Estimates, from a fitted model

Furthermore, Tl2Hg3Te2.8S1.2 exhibits an ML-estimated thermal conductivity of 0.24 W/(m K).
As4 Ga4 Mg1 Se1 has an ML-estimated thermal conductivity of 3.8 W/(m K).
Table 1. Selected properties of dipotassium diselenide. ML-estimated room-temperature thermal conductivity: 0.439 W m⁻¹ K⁻¹
The ML-estimated thermal conductivity of As1 Eu1 Ga1 equals 2.36 W m⁻¹ K⁻¹.
The ML-estimated thermal conductivity κ shown by Cd₀.₆Sr₀.₄F₂ is 1.89 W/(m K).
EuBr2 is characterized by a room-temperature ML-estimated thermal conductivity λ of 1.90 W/(m K).
Property summary for La6 Mo1 O12: ML-estimated thermal conductivity λ, 2.93 W/(m K).
It is known that CrSnTe3 has an ML-estimated total thermal conductivity of 0.010 W/(cm K).